Estimated by a model fitted to DFT

We ran estimated r2SCAN+rVV10 on a film of Ga(010) on MgSiN₂(100) (remark: this method failed its lab check) and found that its work of separation is 1.86 J/m².
We ran estimated r2SCAN+rVV10 on cubic Pd(111) grown on trigonal Ni₂In₃(0001) and found that its work of separation is 3.21 J/m².
We ran estimated r2SCAN+rVV10 on P63/mmc MoTe2(0001) on Pnnm FeSe2(010) and found that its work of separation is 0.34 J/m².
We ran estimated r2SCAN+rVV10 on a film of Ir(001) on MgO(110) (remark: this method failed a lab check: a work of adhesion's change between two substrates) and found that its work of separation is 2.12 J/m².
When tetragonal RuO₂(100) grown on cubic BP(100) is calculated with estimated r2SCAN+rVV10 (remark: this method failed a lab check: work of separation), the work of separation is 3.57 J/m².
When orthorhombic Nb₂B₃(010) grown on orthorhombic NiSi(001) is calculated with estimated r2SCAN+rVV10, the work of separation is 3.97 J/m².
When rhombohedral Ga₂O₃(011̄2) grown on orthorhombic MgGeN₂(010) is calculated with estimated r2SCAN+rVV10, the work of separation is 3.17 J/m².
We ran estimated r2SCAN+rVV10 on cubic TiC(100) grown on rhombohedral MoB₂(011̄2) and found that its work of separation is 3.03 J/m².
We ran estimated r2SCAN+rVV10 on a film of Ga(010) on Ti-terminated Ti₂GaC(0001) (remark: this method has passed no lab check, and failed one on pairs that react) and found that its work of separation is 3.82 J/m².
We ran estimated r2SCAN+rVV10 on a film of Ce(001) on Ta-terminated tungsten carbide-type TaN(101̄2) (remark: this method has passed no lab check, and failed one on pairs that react) and found that its work of separation is 3.09 J/m².
We ran estimated r2SCAN+rVV10 on hexagonal ThIr₅(112̄1) grown on orthorhombic Pt₂Ge₃(201) and found that its work of separation is 3.59 J/m².
We ran estimated r2SCAN+rVV10 on a film of Re(0001) on Sn-terminated SrSnO₃(010) (remark: this method failed a lab check: a work of adhesion's change between two substrates) and found that its work of separation is 2.36 J/m².
We ran estimated r2SCAN+rVV10 on Pm-3m YbIn(100) on Pm-3m TiTc(111) and found that its work of separation is 3.34 J/m².
When rhombohedral LiPb(112̄0) grown on cubic NbO(100) is calculated with estimated r2SCAN+rVV10, the work of separation is 2.02 J/m².
We ran estimated r2SCAN+rVV10 on Pm-3m TbZn(100) on P212121 ZnO2H2(001) (remark: this method failed a lab check: work of separation) and found that its work of separation is 2.67 J/m².
When cubic ScS(100) grown on cubic LaRh₂(110) is calculated with estimated r2SCAN+rVV10, the work of separation is 2.39 J/m².
We ran estimated r2SCAN+rVV10 on a film of Li(110) on layered boron nitride-type BN(0001) (remark: this method failed its lab check) and found that its work of separation is 0.2 J/m².
When monoclinic As₂Te₃(100) grown on tetragonal BaHfN₂(001) is calculated with estimated r2SCAN+rVV10, the work of separation is 0.52 J/m².
When orthorhombic V₂C(010) grown on orthorhombic Ca₂Si(100) is calculated with estimated r2SCAN+rVV10 (remark: this method failed a lab check: work of separation), the work of separation is 1.91 J/m².
When Cmcm TlI(001) on P-3m1 SrMg2As2(0001) is calculated with estimated r2SCAN+rVV10, the work of separation is 0.48 J/m².
When Pm-3m Ti3AlN(110) on R-3m LaCuO2(01-12) is calculated with estimated r2SCAN+rVV10 (remark: this method failed a lab check: work of separation), the work of separation is 2.53 J/m².
When tetragonal NbGa₃(001) grown on orthorhombic K₂PtS₂(011) is calculated with estimated r2SCAN+rVV10 (remark: this method failed a lab check: work of separation), the work of separation is 0.64 J/m².
We ran estimated r2SCAN+rVV10 on P63/mmc NiAs(10-10) on Immm K2PtS2(011) (remark: this method failed a lab check: work of separation) and found that its work of separation is 0.44 J/m².
We ran estimated r2SCAN+rVV10 on P-3m1 Sm2O2S(0001) on Amm2 BaTiO3(100) and found that its work of separation is 1.59 J/m².
We ran estimated r2SCAN+rVV10 on orthorhombic Ag₃Sn(001) grown on tetragonal Nb₅Te₄(110) and found that its work of separation is 0.85 J/m².
We ran estimated r2SCAN+rVV10 on orthorhombic ScGe(111) grown on hexagonal LiPd(101̄1) and found that its work of separation is 2.14 J/m².
We ran estimated r2SCAN+rVV10 on Fm-3m ScB12(111) on Pm-3m SrMnO3(111) (remark: this method failed a lab check: work of separation) and found that its work of separation is 3.35 J/m².
We ran estimated r2SCAN+rVV10 on P63/mmc Zr(0001) on P21/c Ag2SiS3(001) (remark: this method failed a lab check: work of separation) and found that its work of separation is 2.16 J/m².
When cubic Ag(100) grown on tetragonal PbClF(001) is calculated with estimated r2SCAN+rVV10 (remark: this method failed a lab check: work of separation), the work of separation is 0.46 J/m².
When tetragonal BaNb₇O₉(001) grown on hexagonal Co(101̄0) is calculated with estimated r2SCAN+rVV10, the work of separation is 2.09 J/m².
When hexagonal Pt₂Ge(101̄1) grown on orthorhombic MgTi₂O₅(001) is calculated with estimated r2SCAN+rVV10 (remark: this method failed a lab check: work of separation), the work of separation is 1.03 J/m².
When tetragonal Nb₅Si₃(110) grown on hexagonal Tc(101̄0) is calculated with estimated r2SCAN+rVV10, the work of separation is 4.82 J/m².